Estimates only: a machine-learned model predicted what each named method would give, and no value below is a calculation or measurement. Some random noise has been added.

Q: What is the ML-HSE pairing energy (neutral defects, positive = bound) for a B vacancy adjacent to a Bi atom occupying a N lattice site in hexagonal boron nitride? A: 8.0 eV.
The predicted binding energy Eb (> 0 is attractive) for neutral defects for a S–Li defect pair (S(i)–Li(i)) in beta-Ga2O3 (C2/m), using ML-HSE, is about 2.2 eV.
Q: What is the ML-HSE E$_{b}$ (neutral defects, positive if bound) for the Zr–Cr complex (Zr$_\text{i}$–Cr$_\text{i}$) in β-trisilicon tetranitride (P6$_{3}$/m)? A: 1.6 eV.
The table lists the ML-HSE complex binding energy (neutral defects, energy released on pairing) for a Cu atom occupying a Ce lattice site paired with a Se atom occupying an O lattice site in ceria (CeO₂) (Fm-3m) as 2.1 eV.
For a system consisting of gold at the cerium position adjacent to tellurium at the oxygen position in fluorite ceria, the ML-HSE pair binding energy for neutral pair from neutral constituents (positive if bound) is 3.4 eV.
The ML-HSE number for the binding energy (positive if they attract) (between neutral defects) of the Na-Be pair (Na_Cd–Be_Cd) in CdTe is 0.71 eV.
Evaluating the Eb (neutral defects, energy cost of separating the pair) for the vanadium interstitial next to the Au interstitial in gallium(III) phosphide with ML-HSE gives 1.6 eV.
Estimated binding energy (> 0 is attractive) for neutral pair from neutral constituents for a Hf–Bi defect pair (Hf_i–Bi_Ga) in CuAu-I ordered GaInAs2 (ordered alloy) (ML-HSE): about 0.57 eV.
The table lists the ML-HSE defect binding energy (pair and separate parts all uncharged, positive means bound) for a defect pair in ML WSe2 with an extra N atom on the monolayer next to the vanadium adatom as 3.1 eV.
For a defect pair of bismuth at the oxygen position and cobalt at an interstitial site (Bi_{O}–Co_{i}) in ceria (cerium(IV) oxide) (Fm-3m), ML-HSE gives the binding energy E_b (neutral pair from neutral constituents, positive = bound) as 1.81 eV.
The predicted pair binding energy for neutral pair from neutral constituents (energy cost of separating the pair) for Pd on Ge's site next to interstitial Zn in rutile GeO2 (P42/mnm), using ML-HSE, is 2.9 eV.
For reference, the ML-HSE binding energy of the complex (neutral defects, energy cost of separating the pair) for the Co–Br complex (Co<sub>La</sub>–Br<sub>O</sub>) in hexagonal lanthanum(III) oxide is about 1.7 eV.
